# Estimates from a network trained on simulations for materials that may not exist

Crystal; Space group; Theory; Interband ε2 (0.5 eV)
hexagonal Hf19C12Te5; P-62m; ML-r2SCAN; 52
monoclinic Ag2CaSb2; P21/m; ML-r2SCAN+rVV10; 27.7
Sc2Ag9Sn3; Immm; ML-r2SCAN; 85
tetragonal CuRhHf; I4mm; ML-r2SCAN; 44.7
cubic Fe3InMn3Ta3Ca8; F-43m; ML-r2SCAN; 48
FSc2MgSr4; R-3m; ML-r2SCAN; 54
rhombohedral Rh2Ni2Zn18ScDy; R-3m; ML-r2SCAN; 129
monoclinic AgPt5In6; P2/m; ML-r2SCAN; 68
triclinic Zn2ScLu7Ge2N4; P1; ML-r2SCAN; 26.5
tetragonal LaPt2YGe; P4/nmm; ML-r2SCAN; 65
tetragonal Zn2Al4ZrAg; P4/mmm; ML-r2SCAN; 44.9
Ca2Ge4In3Al; P-4m2; ML-r2SCAN; 21.3
orthorhombic NbSiB4; Immm; ML-r2SCAN; 41.6
Ti4GeNi; P4/mmm; ML-r2SCAN; 63
monoclinic GaCr3Sr2; Cm; ML-r2SCAN; 30.7
orthorhombic Cu3Zr2; Immm; ML-r2SCAN; 70
tetragonal TiAgZr4; P4/mmm; ML-r2SCAN; 78
La4Ag2AuIn; P3; ML-r2SCAN; 73
orthorhombic Zn6ScY2; Pbam; ML-r2SCAN; 84
tetragonal Fe5In5Al12Si2; P4/mmm; ML-r2SCAN; 50
tetragonal CuNi2W; P4/mmm; ML-r2SCAN; 62
tetragonal ZnZr4Ag; P4/mmm; ML-r2SCAN; 55
orthorhombic La3C2Ce7; Cmmm; ML-r2SCAN; 85
tetragonal Pt2HfMg; P4/mmm; ML-r2SCAN; 46